## rhombohedral Ni2ZnAs2 [R3m], nickel diffusing interstitially, path: the easiest
ML-r2SCAN+rVV10 on a learned potential's paths results
diffusion energy barrier: 0.66 eV

## hexagonal CsErTe2 [P6_3/mmc], tellurium vacancy migration, ion charge: -2, path: the easiest
ML-r2SCAN+rVV10 on a learned potential's paths results
diffusion energy barrier: 1.41 eV

## rhombohedral HfSe2 [R3m], selenium vacancy migration, path: the easiest
ML-r2SCAN+rVV10 on a learned potential's paths results
diffusion energy barrier: 1.74 eV

## tetragonal IrAl3 [I4/mmm], aluminum diffusing interstitially, path: the easiest
ML-r2SCAN on a learned potential's paths results
diffusion energy barrier: 0.47 eV

## Ca2Al6O11 [Pnnm], Ca migration by the vacancy mechanism, charge: 2, path: the easiest
ML-r2SCAN on a learned potential's paths results
diffusion energy barrier: 1.60 eV

## cubic ZnGa2O4 [Fd-3m], zinc vacancy migration, ion charge: 2, path: the easiest
ML-HSE06 on a learned potential's paths results
diffusion energy barrier: 0.62 eV

## Pr35Ga21Ni5Pd3 [P4], Ga migration by the vacancy mechanism, path: the easiest
ML-r2SCAN on a learned potential's paths results
diffusion energy barrier: 1.57 eV

## CuAlSe2 [I-42d], Cu migration by the interstitial mechanism, charge: 1, path: the easiest
ML-HSE06 on a learned potential's paths results
diffusion energy barrier: 0.09 eV

## monoclinic LuNbO4 [P2_1/c], oxygen vacancy migration, ion charge: -2, path: the easiest
ML-r2SCAN on a learned potential's paths results
diffusion energy barrier: 0.67 eV

## monoclinic IrO(Se2O5)(SeO3) [Cc], oxygen vacancy migration, ion charge: -2, path: the easiest
ML-HSE06 on a learned potential's paths results
diffusion energy barrier: 0.76 eV

## Mn3Ge [Pm-3n], Mn migration by the vacancy mechanism, path: the easiest
ML-r2SCAN on a learned potential's paths results
diffusion energy barrier: 0.72 eV

## tetragonal Zr4Zn5 [I4/mmm], zinc diffusing interstitially, path: the easiest
ML-r2SCAN on a learned potential's paths results
diffusion energy barrier: 0.22 eV

## tetragonal SrFe2S4 [I422], strontium diffusing interstitially, ion charge: 1, path: the easiest
ML-r2SCAN on a learned potential's paths results
diffusion energy barrier: 0.84 eV

## orthorhombic MgBeS2 [Pca2_1], beryllium vacancy migration, ion charge: 2, path: the easiest
ML-r2SCAN on a learned potential's paths results
diffusion energy barrier: 1.06 eV

## tetragonal ordered PbZr0.25Hf0.75O3 [I4mm], lead vacancy migration, ion charge: 2, path: the easiest
ML-HSE06 on a learned potential's paths results
diffusion energy barrier: 3.05 eV

## double perovskite Ca2InTaO6, calcium vacancy migration, ion charge: 2, path: the easiest
ML-r2SCAN+U on a learned potential's paths results
diffusion energy barrier: 2.52 eV

## monoclinic FrBe2(BO3)F2 [C2], francium vacancy migration, ion charge: 1, path: the easiest
ML-r2SCAN on a learned potential's paths results
diffusion energy barrier: 0.84 eV

## orthorhombic YTe3 [Cmcm], yttrium diffusing interstitially, path: the easiest
ML-r2SCAN+rVV10 on a learned potential's paths results
diffusion energy barrier: 0.68 eV

## monoclinic BiSbTe3 [P2/m], antimony diffusing interstitially, ion charge: 2, path: the easiest
ML-HSE06 on a learned potential's paths results
diffusion energy barrier: 0.81 eV

## monoclinic Nd2Be2O5 [C2/c], neodymium diffusing interstitially, ion charge: 2, path: the easiest
ML-HSE06 on a learned potential's paths results
diffusion energy barrier: 1.40 eV

## rhombohedral ZnY2SnO6 [R3], zinc vacancy migration, ion charge: 2, path: the easiest
ML-HSE06 on a learned potential's paths results
diffusion energy barrier: 2.15 eV

## B [R-3m], B migration by the vacancy mechanism, path: the easiest
ML-r2SCAN on a learned potential's paths results
diffusion energy barrier: 1.59 eV

## orthorhombic Co4Ga3Sn [Pmmm], cobalt diffusing interstitially, path: the easiest
ML-r2SCAN on a learned potential's paths results
diffusion energy barrier: 0.34 eV

## cubic Fe3Pd [Pm-3m], iron diffusing interstitially, path: the easiest
ML-r2SCAN on a learned potential's paths results
diffusion energy barrier: 0.26 eV

## tetragonal GaSn2Ge2 [I4_1/amd], gallium vacancy migration, path: the easiest
ML-r2SCAN on a learned potential's paths results
diffusion energy barrier: 1.11 eV

## Ba2NiUO6 [Fm-3m], Ba migration by the vacancy mechanism, charge: 2, path: the easiest
ML-HSE06 on a learned potential's paths results
diffusion energy barrier: 3.33 eV

## rhombohedral BeZn8Hg3Se12 [R3], zinc diffusing interstitially, ion charge: 2, path: the easiest
ML-r2SCAN+rVV10 on a learned potential's paths results
diffusion energy barrier: 0.62 eV

## cubic CdS [F-43m], sulfur diffusing interstitially, path: the easiest
ML-r2SCAN+rVV10 on a learned potential's paths results
diffusion energy barrier: 0.42 eV

## triclinic SnZr3O8 [P-1], oxygen vacancy migration, ion charge: -2, path: the easiest
ML-HSE06 on a learned potential's paths results
diffusion energy barrier: 0.85 eV

## orthorhombic CsBC7 [Pmmm], carbon vacancy migration, path: the easiest
ML-r2SCAN on a learned potential's paths results
diffusion energy barrier: 1.53 eV

## tetragonal ordered Zn0.4Cd0.6Se0.2S0.8 [I-4m2], cadmium vacancy migration, ion charge: 2, path: the easiest
ML-r2SCAN+rVV10 on a learned potential's paths results
diffusion energy barrier: 0.88 eV

## Sr2LaNbN4 [P21/c], La migration by the interstitial mechanism, charge: 2, path: the easiest
ML-r2SCAN on a learned potential's paths results
diffusion energy barrier: 0.84 eV